These calculated values have been blurred a little, so none is exact.

For the largely disordered MgNi–amorphous HfO2 interface, interfacial oxygen 2 nm⁻² (remark: a learned potential made the glass), the approximate r2SCAN unrelaxed work of separation is about 3.4 J/m².
If approximate r2SCAN is used for the crystalline NbYC2–amorphous ZrO2 interface, interfacial oxygen 7 nm⁻² (remark: a learned potential made the glass), the resulting unrelaxed work of separation is about 2.90 J/m².
Result for MoSe2 monolayer/Ni(100), approximate r2SCAN+rVV10 level, unrelaxed work of separation: 1.96 J/m².
The entry for largely disordered Be3Sc on amorphous ZrO2 with 7 O/nm² between them (remark: a learned potential made the glass) records the approximate r2SCAN unrelaxed work of separation as about 3.6 J/m².
Within approximate r2SCAN+rVV10, the unrelaxed work of separation for monolayer PbI2 on TiC(100) comes to about 0.18 J/m².
